Estimated by a model fitted to DFT

ML-HSE06 gives one N atom in place of a host O atom and interstitial N side by side in m-HfO2 a binding energy (positive if they attract) (N_O(-1) + N_i(+2) → N_O–N_i(+1)) of 1.96 eV.
surrogate HSE06 predicts that Cl on Si's site next to Te on C's site in 4H-SiC [P63mc] has a binding energy (positive if they attract) (Cl_Si(+1) + Te_C(+2) → Cl_Si–Te_C(+3)) of 0.37 eV.
ML-estimated r2SCAN gives La on interstitial sites with charge +3 in bulk 2H-WSe2 a migration barrier of 1.72 eV.
estimated HSE06 predicts that the Ba_Ga-Na_i complex in wurtzite GaN has a stabilization energy of the pair in Ba_Ga(0) + Na_i(+1) → Ba_Ga–Na_i(+1) of 0.4 eV.
ML-estimated r2SCAN predicts that Nb_Zn with a neighbouring V_Zn in charge state +1 in ZnO (wurtzite) has a migration enthalpy of 1.72 eV.
ML-estimated r2SCAN gives F_i in Ir [Fm-3m] (fcc) a hopping barrier for long-range diffusion of 1.37 eV.
estimated HSE06 predicts that a nearest-neighbor pair of interstitial Ga and Ni in place of one Ga atom in β-Ga2O3 has a binding energy in the neutral charge state of 3.71 eV.
ML-HSE06 predicts that a H interstitial beside C replacing an Al atom in θ-Al2O3 [C2/m] has a pair binding energy for a Fermi level at mid-gap of 1.43 eV.
estimated HSE06 gives substitutional magnesium on the silicon sublattice beside substitutional beryllium on the silicon sublattice in α-quartz SiO2 (remark: shallow levels aren't counted) a location of ε(-3/-4) above the valence band edge of 5.02 eV.
ML-estimated HSE06 predicts that the +5 state of As interstitial in GeO2 (α-quartz) has an energy barrier for diffusion (excluding formation) of 1.51 eV.
ML-estimated HSE06 predicts that an interstitial vanadium atom neighboring a substitutional Ta impurity at the La site in rhombohedral LAO [R-3c] has a binding energy Eb (> 0 is attractive) for Ta_La (q = +2) + vanadium_i (q = +4) → (Ta_La-vanadium_i) (q = +6) of -0.49 eV.
estimated HSE06 predicts that Re on the Sn sublattice immediately neighbouring interstitial H in rutile SnO2 (remark: shallow levels aren't counted) has a thermodynamic charge transition level (+3/+2) from the valence band of 1.88 eV.
estimated HSE06 predicts that an interstitial Na atom immediately neighbouring La substituting for Zn in zinc-blende ZnSe [F-43m] (remark: shallow levels aren't counted) has a (+2/0) level measured from the valence band maximum of 2.34 eV.
ML-r2SCAN predicts that the +5 state of the Nb interstitial in SrTiO3 [I4/mcm] (tetragonal) has a migration enthalpy of 2.63 eV.
ML-HSE06 predicts that Cd at a site normally held by Ge next to Zn substituting for Ge in germanium (remark: shallow levels aren't counted) has a ε(-2/-3) referenced to the valence band edge of 0.5 eV.
estimated HSE06 gives carbon at an oxygen site paired with a Cl_i interstitial in rutile TiO2 a binding energy (positive if they attract) (Fermi level at the host's own trapped hole's level) of 0.16 eV.
surrogate HSE06 gives the C_O–V_O complex in charge state -2 in ZrSiO4 [I41/amd] (zircon-type) an activation energy for migration of 4 eV.
ML-predicted HSE06 gives the first-neighbour pair formed by substitutional Si on the Hf site and substitutional W on the Si site in HfSiO4 [I41/amd] an energy released by the reaction Si_Hf(0) + W_Si(0) → Si_Hf–W_Si(0) of 1.01 eV.
ML-HSE06 gives Zr replacing a Ga atom paired with Zr in place of one Ga atom in zinc-blende GaAs a complex binding energy with E_F at mid-gap of -0.25 eV.
ML-HSE06 gives Mn on Si's site next to Zr on Si's site in β-Si3N4 a binding energy of the complex formed via Mn_Si(-1) + Zr_Si(0) → Mn_Si–Zr_Si(-1) of 0.35 eV.
ML-estimated HSE06 gives interstitial Mn next to interstitial vanadium (V, which isn't a vacancy) in diamond cubic Si [Fd-3m] a binding energy (positive if they attract) (Mn_i(0) + vanadium_i(+1) → Mn_i–vanadium_i(+1)) of 1.11 eV.
ML-HSE06 predicts that a V_O vacancy next to a C_i interstitial in bixbyite In2O3 (remark: shallow levels aren't counted) has a +4/+2 ionization level above the VBM of 1.46 eV.
ML-predicted r2SCAN gives the +2 state of interstitially diffusing Mo in litharge-type SnO an activation energy for migration of 1.06 eV.
surrogate HSE06 predicts that interstitial H next to interstitial Li in cubic diamond (C) has a complex binding energy for total charge +1 of 1.02 eV.
surrogate HSE06 predicts that a complex of arsenic on the boron site and the boron vacancy in cubic BAs (remark: shallow levels aren't counted) has a CBM-referenced depth of ε(0/-1) of 0.98 eV.
ML-predicted HSE06 predicts that the Br_Te-O_Te complex in zinc-blende CdTe [F-43m] has a binding energy when E_F lies at mid-gap of 0.16 eV.
ML-HSE06 gives the nearest-neighbour pair of In substituting for Zr and substitutional Cl on the O site in monoclinic ZrO2 [P21/c] (remark: shallow levels aren't counted) a -1/-2 ionization level above the VBM of 4.99 eV.
ML-predicted r2SCAN gives diffusing Mo interstitials, q = 0 in GaSb [F-43m] (zinc-blende) a migration barrier of 0.89 eV.
ML-predicted HSE06 predicts that the first-neighbour pair formed by Fe substituting for Al and Re substituting for Al in wurtzite AlN [P63mc] (remark: shallow levels aren't counted) has a ε(+3/+2) − E_V of 0.59 eV.
estimated HSE06 gives the nearest-neighbour configuration of the Fe interstitial and the La_In substitutional defect in zinc-blende InP a binding energy (positive if they attract) (Fermi level at the valence band's top) of 0.21 eV.
estimated r2SCAN predicts that interstitial I [-1] in La2O3 (hexagonal) has an activation energy for migration of 0.91 eV.
estimated HSE06 gives the Fe_Hf-Re_Hf complex in HfZrO4 [Pc] (an ordered alloy) (remark: shallow levels aren't counted) a location of ε(+1/0) above the valence band edge of 2.86 eV.